# Predictions of a model fitted to DFT for materials that may not exist (not calculations)

When amorphous Zn64Sn28Te8 oxide is calculated with ML-r2SCAN+rVV10 (remark: a learned potential made the glass), the average coordination number of the cations is 4.78.

When Rb2ZnPo2 (Immm) is calculated with ML-r2SCAN shifted to the HSE06 gap + SOC, the birefringence value (Δn) at λ = 589 nm is 0.50.

When Y2Rh2In (Imm2) is calculated with ML-r²SCAN, the net magnetic moment μ is 0.000 μ_B/atom.

We ran ML-r²SCAN on Y2Rh7Al (P-4m2) and found that its interband imaginary permittivity ε″ at 1 eV is 53.9.